Neural-network predictions (not simulated directly):

formula & space group & theory & V$_{d}$ \\
\hline
MgY$_{2}$MoO$_{6}$ (magnesium yttrium molybdenum oxide) & R3, No. 146 & ML-r²SCAN shifted to the HSE06 gap & 17.3 \\
MnMg$_{2}$Br$_{6}$ (manganese magnesium bromide) & C2/m, No. 12 & ML-r²SCAN shifted to the HSE06 gap + spin-orbit coupling & 34.4 \\
ZnZrN2 & P3m1 & ML-r²SCAN shifted to the HSE06 gap & 14.8 \\
KSr2IO6 & P21/c & ML-r²SCAN shifted to the HSE06 gap & 49.7 \\
PaGeO$_{4}$F & C2/m, No. 12 & ML-r²SCAN shifted to the HSE06 gap & 36.7 \\
BaCoWO$_{5}$ (barium cobalt tungsten oxide) & C2/c, No. 15 & ML-r²SCAN+U shifted to the HSE06 gap & 13.4 \\
Tc$_{3}$Zn$_{8}$PF$_{8}$ & Pbcm, No. 57 & ML-r²SCAN+rVV10 shifted to the HSE06 gap & 6.4 \\
KCa$_{2}$Br$_{5}$ (potassium calcium bromide) & I4/mcm, No. 140 & ML-r²SCAN shifted to the HSE06 gap + spin-orbit coupling & 33.4 \\
LiMnAlH6 & P312 & ML-r²SCAN shifted to the HSE06 gap & 17.5 \\
KF$_{2}$H$_{5}$S$_{2}$O$_{6}$ & P2$_{1}$2$_{1}$2$_{1}$, No. 19 & ML-r²SCAN+rVV10 shifted to the HSE06 gap & 86 \\
Zn$_{7}$Mn$_{5}$O$_{12}$ (zinc manganese oxide) & P2$_{1}$, No. 4 & ML-r²SCAN+U shifted to the HSE06 gap & 13.1 \\
La$_{2}$H$_{2}$O$_{4}$ & P2$_{1}$/c, No. 14 & ML-r²SCAN+rVV10 shifted to the HSE06 gap & 45.6 \\
Mg2VSb3 & Cmc21 & ML-r²SCAN shifted to the HSE06 gap & 7.1 \\
Na3Sr2TaO6 & C2/m & ML-r²SCAN+U shifted to the HSE06 gap & 37.0 \\
BiCo$_{2}$SbS$_{4}$ClF & P2, No. 3 & ML-r²SCAN shifted to the HSE06 gap & 6.7 \\
HfZrZn$_{2}$N$_{4}$ (hafnium zirconium zinc nitride) & Cc, No. 9 & ML-r²SCAN shifted to the HSE06 gap & 17.3 \\